crystal & functional & remark & work of separation W_sep without relaxation [J m-2] \\
\hline
crystalline Mo3HfN4 on amorphous Al2O3 & ML-r2SCAN & a learned potential made the glass & 1.67 \\
Zr3Sr electrode on a-ZrO2 & ML-r2SCAN & a learned potential made the glass & 3.17 \\
Y3Nb electrode on a-HfO2 & ML-r2SCAN & a learned potential made the glass & 3.77 \\
largely disordered IrZn on amorphous Al2O3 with 2 O/nm² between them & ML-r2SCAN & a learned potential made the glass & 2.01 \\
crystalline Zn on amorphous Al2O3 & ML-r2SCAN & a learned potential made the glass & 0.62 \\
crystalline Hf3WN4 on amorphous Al2O3 & ML-r2SCAN & a learned potential made the glass & 1.05 \\
crystalline Zr3WN4 electrode on a-HfO2 & ML-r2SCAN & a learned potential made the glass & 1.77 \\
crystalline MoNb electrode on a-Al2O3, with 4.5 O/nm² at the interface & ML-r2SCAN & a learned potential made the glass & 2.03 \\
Lu3Zr electrode on a-ZrO2, with 7 O/nm² at the interface & ML-r2SCAN & a learned potential made the glass & 4.26 \\
YIr electrode on a-SiO2 & ML-r2SCAN & a learned potential made the glass & 1.99 \\
Ag3Ti on amorphous Al2O3 & ML-r2SCAN & a learned potential made the glass & 1.10 \\
Re3Tc electrode on a-HfO2, with 2 O/nm² at the interface & ML-r2SCAN & a learned potential made the glass & 2.66 \\
largely disordered Lu3Nb electrode on a-HfO2, with 7 O/nm² at the interface & ML-r2SCAN & a learned potential made the glass & 3.97 \\
crystalline HfReC2 electrode on a-ZrO2, with 4.5 O/nm² at the interface & ML-r2SCAN & a learned potential made the glass & 3.81 \\
Zn3Co electrode on a-Al2O3 & ML-r2SCAN & a learned potential made the glass & 0.77 \\
Ga3Mo electrode on a-SiO2 & ML-r2SCAN & a learned potential made the glass & 0.08 \\
crystalline LaW electrode on a-HfO2 & ML-r2SCAN & a learned potential made the glass & 3.14 \\
crystalline WZrC2 on amorphous Al2O3 & ML-r2SCAN & a learned potential made the glass & 1.44 \\
ZnSb on amorphous Al2O3 & ML-r2SCAN & a learned potential made the glass & 0.56 \\
CoTc on amorphous ZrO2 & ML-r2SCAN & a learned potential made the glass & 2.54 \\
crystalline Ti3Os electrode on a-HfO2 & ML-r2SCAN & a learned potential made the glass & 4.26 \\
largely disordered Y3Ni on amorphous HfO2 & ML-r2SCAN & a learned potential made the glass & 4.13 \\
crystalline IrW on amorphous HfO2 & ML-r2SCAN & a learned potential made the glass & 2.91 \\
Pt3Y electrode on a-ZrO2 & ML-r2SCAN & a learned potential made the glass & 2.55 \\